Surrogate-model predictions

crystal, functional, remark, result
Cmmm Ta5B6(010) on Pm-3m BaZrO3(100), ML-r2SCAN+rVV10, this method failed a lab check: work of separation, ideal work of separation (W_sep) 1.56 J m⁻²
Y(0001) in contact with Si-terminated A15-structured Mo3Si(110), ML-r2SCAN+rVV10, "this method has passed no lab check, and failed one on pairs that react", separation work 3.18 J m⁻²
CoAl(110) in contact with Hf-terminated orthorhombic perovskite-structured SrHfO3(010), ML-r2SCAN+rVV10, this method failed a lab check: a work of adhesion's change between two substrates, separation work 1.3 J m⁻²
Pm-3m FeNi3(110) on Pm-3m YbIn(110), ML-r2SCAN+rVV10, -, ideal work of separation (W_sep) 2.63 J m⁻²